These calculated values have been blurred a little, so none is exact

At the approximate HSE level, a defect pair of a Si atom occupying a Hf lattice site and a N atom occupying an O lattice site (Si_Hf–N_O) in ferroelectric orthorhombic hafnium oxide shows a transition level (+1/−1) above E_v of 2.55 eV.
At the approximate HSE level, a defect pair of O on a lattice site and As on a lattice site (O_C–As_C) in diamond (carbon) (remark: As_C–O_C(0) has rearranged away from the named sites) shows a donor level (+1/0) below E_c of 3.07 eV.
At the approximate HSE level, a defect pair of a Mg atom occupying a Ti lattice site and a Mg atom occupying a Ti lattice site (Mg_Ti–Mg_Ti) in anatase titanium dioxide [I4₁/amd, no. 141] shows an association energy (Mg_Ti⁻² + Mg_Ti⁻² ⇌ (Mg_Ti–Mg_Ti)⁻⁴, positive if bound) of -0.57 eV.
According to approximate r²SCAN, diffusion of the Ru_Mo-Va_Mo complex in bcc molybdenum [Im3̄m, no. 229] has a ΔE_m for 3D migration of 1.78 eV.
According to approximate HSE, a defect pair of a H interstitial and a Be atom occupying an Al lattice site (Hᵢ–Be_Al) in cubic aluminum arsenide has an association energy (E_F = E_v + E_g/2, positive if bound) of 0.92 eV.
According to approximate HSE, a defect pair of an Y atom occupying a Zr lattice site and a La atom occupying a Hf lattice site (Y_Zr–La_Hf) in ordered Hf₀.₅Zr₀.₅O₂ [Pc, no. 7] (ordered alloy phase) has an association energy (La_Hf⁻¹ + Y_Zr⁻¹ ⇌ (La_Hf–Y_Zr)⁻², positive if bound) of -0.22 eV.
At the approximate HSE level, a defect pair of a Nb atom occupying a Zr lattice site and a Ga atom occupying a Zr lattice site (Nb_Zr–Ga_Zr) in baddeleyite (zirconia) shows a double acceptor level (−1/−2) above E_v of 4.6 eV.
According to approximate HSE, a defect pair of a Zn atom occupying an Al lattice site and a Zn atom occupying an Al lattice site (Zn_Al–Zn_Al) in α-alumina [R3̄c, no. 167] has an association energy (Zn_Al⁺¹ + Zn_Al⁺¹ ⇌ (Zn_Al–Zn_Al)⁺², positive if bound) of 0.07 eV.
At the approximate HSE level, a defect pair of a Cu atom occupying a Zn lattice site and an Al atom occupying a Zn lattice site (Cu_Zn–Al_Zn) in wurtzite zinc oxide shows an association energy (Al_Zn⁺¹ + Cu_Zn⁰ ⇌ (Al_Zn–Cu_Zn)⁺¹, positive if bound) of 0.31 eV.
According to approximate HSE, a defect pair of a P atom occupying a C lattice site and an As atom occupying a Si lattice site (P_C–As_Si) in 4H-silicon carbide [P6₃mc, no. 186] (remark: As_Si–P_C(+2) can rearrange into a lower defect; As_Si–P_C(0) can rearrange into a lower defect) has a transition level (+2/0) above E_v of 2.52 eV.
According to approximate HSE, a defect pair of a vacant La site and a Hf atom occupying a La lattice site (Va_La–Hf_La) in A-lanthanum oxide (remark: the host may rearrange around v_La(0)) has an association energy (Hf_La⁺¹ + Va_La⁰ ⇌ (Hf_La–Va_La)⁺¹, positive if bound) of 0.49 eV.
According to approximate HSE, a defect pair of a Te atom occupying an As lattice site and a B atom occupying a Ga lattice site (Te_As–B_Ga) in cubic gallium arsenide has an association energy (p-type limit, E_F = E_v, positive if bound) of -0.19 eV.
At the approximate HSE level, Al on Ge's site next to Si on Ge's site in α-quartz GeO2 [P3121] shows an acceptor level (0/−1) above E_v of 1.13 eV.
At the approximate r²SCAN level, diffusion of interstitial Zr in α-quartz silica [P3₂21, no. 154] (2+ charge state, unpaired electrons: 2) shows a [0 0 1] migration barrier of 0.33 eV.
At the approximate HSE level, Sc on Ga's site next to a vacancy of N in wurtzite GaN [P63mc] shows a double donor level (+2/+1) above E_v of 0.04 eV.
At the approximate HSE level, a defect pair of an Y atom occupying a Sn lattice site and a K atom occupying a Sn lattice site (Y_Sn–K_Sn) in α-tin monoxide [P4/nmm, no. 129] shows an association energy (neutral defects, positive if bound) of 1.22 eV.